These calculated values have been blurred a little, so none is exact

When Sc on the Ga site beside Mn replacing a Ga atom in wurtzite GaN is calculated with approximate HSE06, the binding energy of the pair in charge state +2 is 0 eV.

When a complex of C on the Si site and a Cu atom at an interstitial site in low quartz (SiO2) is calculated with approximate HSE06 (remark: C_Si–Cu_i can rearrange into a lower defect), the transition level below conduction band (+1/0) is 2.57 eV.

We ran approximate HSE06 on Sr in place of one Hf atom beside Nb substituting for Hf in monoclinic HfO2 [P21/c] (remark: the host may rearrange around Sr_Hf(0)) and found that its binding energy of the neutral pair is 2.79 eV.

We ran approximate HSE06 on As on Si's site next to P on C's site in 4H-SiC (remark: As_Si–P_C(+2) can rearrange into a lower defect; As_Si–P_C(0) can rearrange into a lower defect) and found that its transition level below conduction band (+2/0) is 0.2 eV.

When vacancy-mediated In diffusion in ZrO2 [P21/c] (monoclinic, on Zr's site, paired with a vacancy of Zr, charge -5) is calculated with approximate r2SCAN (remark: The guest and the vacancy have formal charges of one sign, so they may repel, and be kept together only by the definition), the migration energy (along [0 0 1]) is 2.14 eV.

When boron at a nitrogen site in bulk hexagonal BN is calculated with approximate HSE06, the transition level for 0/-1 relative to the VBM is 3.29 eV.

When the 1NN complex of an interstitial Li atom with the B-on-Ga substitution in zinc-blende GaAs is calculated with approximate HSE06, the complex binding energy with E_F at the valence band's top is -0.14 eV.

When one La atom in place of a host Hf atom immediately neighbouring a single O vacancy in Hf0.5Zr0.5O2 in hafnia's polar orthorhombic form, with Hf and Zr in alternate (001) planes is calculated with approximate HSE06, the energy of the +2/+1 transition above the valence band top is 0.63 eV.

We ran approximate HSE06 on Mg on Ga's site next to N on O's site in β-Ga2O3 [C2/m] and found that its binding energy (positive if they attract) (between neutral defects) is 1.17 eV.

We ran approximate HSE06 on the F_S-V_S pair in bulk 2H-MoS2 (remark: F_S–v_S(+1) has its parts in two layers) and found that its +1/0 level relative to the VBM is 0.32 eV.

When C on O's site next to Hf on Al's site in alpha-Al2O3 is calculated with approximate HSE06 (remark: C_O–Hf_Al(+7) may not be converged; the host may rearrange around C_O–Hf_Al(+7); C_O(+6) may not be converged), the fixed-charge binding energy (q = +7) is -1.82 eV.

When a Cl atom at an interstitial site beside a Sn atom occupying a Si site in silicon is calculated with approximate HSE06 (remark: at or just beyond a band edge in HSE06), the E(0/-1) − E_VBM is 0.88 eV.

We ran approximate r2SCAN on Al interstitial with charge +3 in quartz-type GeO2 and found that its migration barrier (along [0 0 1]) is 0.13 eV.

We ran approximate HSE06 on an empty C lattice site directly beside the V_C defect in diamond (C) and found that its location of ε(0/-1) above the valence band edge is 2.36 eV.

When a complex of a vacant O site and a V_Si vacancy in hafnon, HfSiO4 is calculated with approximate HSE06 (remark: v_O–v_Si can rearrange into a lower defect; v_Si(-4) may not be converged; v_Si can rearrange into a lower defect), the pair binding energy (v_O(+1) + v_Si(-4) → v_O–v_Si(-3)) is 3.5 eV.

We ran approximate HSE06 on the H interstitial next to the H interstitial in germanium and found that its binding energy (positive if they attract) (between neutral defects) is 2.5 eV.

We ran approximate HSE06 on Zn on Ga's site next to a vacancy of Ga in InGaZnO4 [P2/m] (an ordered alloy) (remark: the host may rearrange around Zn_Ga–v_Ga(-1); the host may rearrange around v_Ga(0); v_Ga can rearrange into a lower defect) and found that its binding energy (positive if they attract) (Zn_Ga(-1) + v_Ga(0) → Zn_Ga–v_Ga(-1)) is 0.05 eV.

When a nearest-neighbor pair of an extra, interstitial hydrogen atom and magnesium on the titanium site in anatase TiO2 is calculated with approximate HSE06 (remark: the host may rearrange around Mg_Ti–H_i(+2); the host may rearrange around Mg_Ti–H_i(+1)), the transition level above valence band (+2/+1) is 0.66 eV.

We ran approximate HSE06 on the nearest-neighbour configuration of O substituting for N and a single O atom replacing N in β-Si3N4 (remark: the host may rearrange around O_N(0)) and found that its binding energy of the neutral pair is 1.5 eV.

We ran approximate HSE06 on a vacancy on the N sublattice paired with B on the Al sublattice at nearest-neighbour distance in wurtzite AlN (remark: B_Al–v_N can rearrange into a lower defect) and found that its transition level below conduction band (+2/+1) is 3.94 eV.